ML-DFT-r2SCAN predicts that the (001) surface plane of Sr2PdO3 (Immm, #71) has an ionization potential (IP) of 2.92 eV.
ML-DFT-r2SCAN predicts that the (110) surface plane of Rb2ZnSnTe4 (I-42m, #121) has an ionization potential (IP) of 3.23 eV.
ML-DFT-r2SCAN gives the (100) surface plane of NiCo3O8 (C2/m, #12) an ionization potential (IP) of 7.25 eV.
ML-DFT-r2SCAN gives the (011) surface plane of CsPO2F2 (Amm2, #38) an ionization potential (IP) of 6.75 eV.
ML-DFT-r2SCAN predicts that the (001) surface plane of Sn2NbO4 (P4_2/m, #84) has an ionization potential (IP) of 4.46 eV.
ML-r²SCAN+rVV10 predicts that the (001) surface plane of CuBiTeSe (Pnma, #62) has an ionization potential (IP) of 5.08 eV.
ML-r²SCAN+U gives the (010) surface plane of CoCl2·H2O (Pna2_1, #33) an ionization potential (IP) of 6.90 eV.
ML-r²SCAN+rVV10 predicts that the (10-11) surface of CaAg2S2 (P-3m1) has an ionization potential (IP) of 4.82 eV.
ML-DFT-r2SCAN gives the (0001) surface plane of Na2Pb2Sn2O7 (P-3, #147) an ionization potential (IP) of 4.91 eV.
ML-r²SCAN+U predicts that the (01-15) surface plane of CrBiO3 (R-3c, #167) has an ionization potential (IP) of 5.05 eV.
ML-DFT-r2SCAN gives the (110) surface plane of Cs2Li2PuO4 (C2/m, #12) an ionization potential (IP) of 1.90 eV.
ML-r²SCAN+rVV10 gives the (211) surface plane of SrTiO3 (Pm-3m, #221) an ionization potential (IP) of 6.44 eV.